Cd9Cs9GeTeS15 (P1, triclinic); ML-r²SCAN; max. longitudinal piezo voltage constant g: 107 mV m/N
IrSF (P3m1, trigonal); ML-r2SCAN+rVV10 and r2SCAN; max. longitudinal piezo voltage constant g: 61 mV m/N
NiCoAs3O10 (Cm, monoclinic); ML-r2SCAN+U and HSE06; max. longitudinal piezo voltage constant g: 33 mV m/N
SnCoEuAs4S7 (I-4, tetragonal); ML-PBEsol+U; max. longitudinal piezo voltage constant g: 114 mV m/N